Machine-learning estimates, not calculations

With ML-estimated r²SCAN+rVV10, we obtain for hexagonal Ni3N (10-11) grown on WC-type MoP (10-11) a work of separation of 4.94 J/m².
Calculations on cubic HoTl (110) grown on cubic MnSe (100) with ML-estimated r²SCAN+rVV10 (remark: this method failed a lab check: work of separation) yield a work of separation of 1.4 J/m².
With ML-estimated r²SCAN+rVV10, we obtain for orthorhombic NiGe (101) grown on rhombohedral Bi3Se4 (0001) a work of separation of 1.35 J/m².
With ML-estimated r²SCAN+rVV10, we obtain for trigonal SiTe2 (10-10) grown on D03 LaMg3 (110) a work of separation of 1.75 J/m².
With ML-estimated r²SCAN+rVV10, we obtain for tetragonal WSi2 (001) grown on monoclinic Nb6C5 (110) a work of separation of 3.39 J/m².
With ML-estimated r²SCAN+rVV10, we obtain for cubic ScPtSb (100) grown on cubic CdTe (100) a work of separation of 1.39 J/m².
Calculations on fcc Rh (100) grown on tetragonal CsN3 (100) with ML-estimated r²SCAN+rVV10 (remark: this method failed a lab check: work of separation) yield a work of separation of 0.95 J/m².
Calculations on orthorhombic FeAl3Si2 (001) grown on cubic Si (100) with ML-estimated r²SCAN+rVV10 (remark: this method failed a lab check: work of separation) yield a work of separation of 2.28 J/m².